Estimated by a model fitted to DFT

At the surrogate r2SCAN+rVV10 level, I4/mmm Sr2TiO4(110) on I4/mmm Sr2ZnN2(110) shows a W_sep of 1.44 J m-2.
At the surrogate r2SCAN+rVV10 level, hexagonal FeSn(10-10)/face-centered cubic Au(110) shows a W_sep of 2.31 J m-2.
At the surrogate r2SCAN+rVV10 level, P-3m1 SiTe2(0001) on F-43m BAs(111)A (remark: this method failed a lab check: work of separation) shows a W_sep of 1.19 J m-2.
At the surrogate r2SCAN+rVV10 level, trigonal Ag2F(01-11)/cubic HoTl(110) shows a W_sep of 2.67 J m-2.
At the surrogate r2SCAN+rVV10 level, Cmcm V2B3(010) on I-42m V3S(100) shows a W_sep of 4.48 J m-2.
At the surrogate r2SCAN+rVV10 level, rhombohedral B6As(01-12)/hexagonal GaN(10-10) shows a W_sep of 2.94 J m-2.
According to surrogate r2SCAN+rVV10, tetragonal TaAs(001)/NaCl-type HgPo(110) has a W_sep of 2.36 J m-2.
At the surrogate r2SCAN+rVV10 level, orthorhombic MoP2(111)/body-centered cubic Li(110) shows a W_sep of 2.12 J m-2.
At the surrogate r2SCAN+rVV10 level, monoclinic BaBiO3(010)/pyrite-type PtAs2(110) shows a W_sep of 1.54 J m-2.
According to surrogate r2SCAN+rVV10, a Zn(0001)/B-terminated aluminium diboride-structured NbB2(0001) stack (remark: this method has passed no lab check, and failed one on pairs that react) has a W_sep of 1.76 J m-2.
According to surrogate r2SCAN+rVV10, tetragonal Mo3B2(110)/trigonal CaCd2Sb2(01-11) (remark: this method failed a lab check: work of separation) has a W_sep of 2.46 J m-2.
According to surrogate r2SCAN+rVV10, orthorhombic Ni2Si(100)/hexagonal BaAg5(10-10) has a W_sep of 2.37 J m-2.
According to surrogate r2SCAN+rVV10, Pm-3m TbMg(110) on Pnma Ca3SiO(100) (remark: this method failed a lab check: work of separation) has a W_sep of 1.03 J m-2.
According to surrogate r2SCAN+rVV10, NaCl-type InTe(111)/trigonal Ni2In3(01-11) has a W_sep of 1.17 J m-2.
At the surrogate r2SCAN+rVV10 level, rhombohedral KSmS2(10-14)/cubic Si(100) shows a W_sep of 0.95 J m-2.
At the surrogate r2SCAN+rVV10 level, Fm-3m Co2FeAl(110) on Pnma Sr3SiO(100) (remark: this method failed a lab check: work of separation) shows a W_sep of 1.39 J m-2.
According to surrogate r2SCAN+rVV10, Fm-3m Co2FeSi(111) on P-3m1 ZrSe2(0001) (remark: this method failed a lab check: work of separation) has a W_sep of 2 J m-2.
At the surrogate r2SCAN+rVV10 level, hexagonal BaNiO3(10-10)/trigonal BaMg2Bi2(0001) shows a W_sep of 1.21 J m-2.
At the surrogate r2SCAN+rVV10 level, bct In(001)/PuBr3-type DyCl3(001) (remark: this method failed a lab check: work of separation) shows a W_sep of 0.38 J m-2.
According to surrogate r2SCAN+rVV10, hexagonal Pt2Ge(10-10)/face-centered cubic Pb(110) has a W_sep of 1.97 J m-2.
At the surrogate r2SCAN+rVV10 level, B2 NdCd(110)/hexagonal LaZn5(0001) shows a W_sep of 2.27 J m-2.
According to surrogate r2SCAN+rVV10, zircon-type CaCrO4(100)/zircon-type YVO4(100) has a W_sep of 1.27 J m-2.
According to surrogate r2SCAN+rVV10, orthorhombic FeB(001)/cubic SiGe(110) (remark: this method failed a lab check: work of separation) has a W_sep of 2.5 J m-2.
At the surrogate r2SCAN+rVV10 level, monoclinic SrNb2O6(010)/monoclinic Bi2In4S9(001) shows a W_sep of 0.86 J m-2.
According to surrogate r2SCAN+rVV10, hexagonal Re(0001)/B1 HoS(100) has a W_sep of 2.27 J m-2.
At the surrogate r2SCAN+rVV10 level, P212121 ZnO2H2(001) on R32 Ga7Te10(01-12) shows a W_sep of 0.68 J m-2.
At the surrogate r2SCAN+rVV10 level, rhombohedral perovskite LaCuO3(01-12)/γ-Ni(100) shows a W_sep of 3.76 J m-2.
At the surrogate r2SCAN+rVV10 level, Ce(001) on Ni2Si(210) (Co2Si structure) (remark: this method has passed no lab check, and failed one on pairs that react) shows a W_sep of 3.23 J m-2.
At the surrogate r2SCAN+rVV10 level, cubic RuAl(110)/cubic HoTl(100) shows a W_sep of 3.34 J m-2.
According to surrogate r2SCAN+rVV10, Pnnm CuSe2(010) on I4/mmm Gd2BiO2(101) has a W_sep of 1.26 J m-2.
At the surrogate r2SCAN+rVV10 level, tetragonal NbP(001)/cubic LaZn(110) shows a W_sep of 3.13 J m-2.
According to surrogate r2SCAN+rVV10, Pa-3 PdSb2(100) on Pm-3m Sc3InN(110) has a W_sep of 2.23 J m-2.